Rough figures, taken from calculations and perturbed at random.

Checked the approximate r2SCAN with HSE06 band edges p-type SBH for Rh on InP(110) (remark: this method failed a lab check: a barrier's change between two contacts on one III–V crystal; this method failed a lab check: a barrier's change between two nitrides or other such compounds on Si or Ge) and got about 0.8 eV.
Entry for F on O's site next to Hf on In's site in InGaZnO4 (P2/m, an ordered alloy): approximate DFT (r2SCAN) pairing energy (F_O^• + Hf_In^• ⇌ (F_O-Hf_In)^••, positive means attraction) = -0.64 eV.
For interstitial K diffusion in zinc monoselenide (F-43m, zinc-blende, q = +1), approximate hybrid DFT (HSE06) gives the migration barrier in all three dimensions as 0.38 eV.
Evaluating the metastable donor ionization energy (0/+1) for As on Si's site next to P on C's site in 4H-SiC (P63mc) (remark: As_Si–P_C(0) can rearrange into a lower defect) with approximate hybrid DFT (HSE06) gives 0.97 eV.
With exchange and correlation described by approximate hybrid DFT (HSE06), the (−2/−1) double acceptor level below the conduction band for a complex of a substitutional Ta impurity at the Hf site and a substitutional Si impurity at the Hf site in hafnium zirconate (Pc, an ordered alloy) (remark: some electrons of Si_Hf–Ta_Hf(-2) may be the host's own) is 0.61 eV.
Note on a complex of a H interstitial defect and a Zn monovacancy in cubic zinc monosulfide (remark: the host may rearrange around v_Zn–H_i(+1)): metastable donor ionization energy (0/+1) with approximate hybrid DFT (HSE06) is 2.8 eV.
When Al-vacancy-assisted migration of Al-site Zn in aluminium (Fm-3m, fcc) is treated with approximate DFT (r2SCAN), the vacancy–solute binding energy (positive values indicate attraction) is 0.05 eV.
Evaluating the (0/+2) transition level above the valence band for a complex of a H interstitial defect and a substitutional Si impurity at the Y site in cubic yttrium sesquioxide with approximate DFT (r2SCAN) gives about 3.30 eV.
